amorphous Cu₇₆W₁₃Ni₅Te₆ | ML-r²SCAN (remark: a learned potential made the glass) | density: 10.35 g/cm³
Al3Sn2F17 (space group P-3) | ML-HSE | estimated band gap: 7.13 eV